Machine-learning estimates, not calculations

- Ir2Si(001)/YFeO3(100) stack: surrogate r²SCAN+rVV10 (remark: this method failed a lab check: work of separation) work of separation 2.63 J/m²
- P63/mmc CuS(0001) on Fd-3m TiW(100) [bcc (100)]: surrogate r²SCAN+rVV10 work of separation 4.63 J/m²
- P63/mmc Tl(0001) on R-3m HgIn(11-20): surrogate r²SCAN+rVV10 work of separation 0.93 J/m²
- P63/mmc Ti(10-10) on Fm-3m PaAs(100): surrogate r²SCAN+rVV10 work of separation 3.1 J/m²
- ZrH2(101)/LaOBr(001) stack: surrogate r²SCAN+rVV10 (remark: this method failed a lab check: work of separation) work of separation 0.39 J/m²
- HfB2(10-11)/Pt3Si(10-1) stack: surrogate r²SCAN+rVV10 work of separation 3.73 J/m²
- P63/mmc Zr(10-10) on Cmmm Nb5B6(010): surrogate r²SCAN+rVV10 work of separation 4.72 J/m²
- InTe(110)/TiN(100) stack: surrogate r²SCAN+rVV10 work of separation 0.89 J/m²
- P4/mmm TiAlN2(001) [rock salt (100)] on Fd-3m LuIr2(100): surrogate r²SCAN+rVV10 work of separation 2.96 J/m²
- Pm-3m Fe4N(100) on P63/mmc NiSb(10-10): surrogate r²SCAN+rVV10 work of separation 2.84 J/m²
- R-3m Bi2Te3(0001) on I4/mmm Tb2O2Te(101): surrogate r²SCAN+rVV10 work of separation 0.43 J/m²
- Ag3Sn(100)/YP(100) stack: surrogate r²SCAN+rVV10 work of separation 1.08 J/m²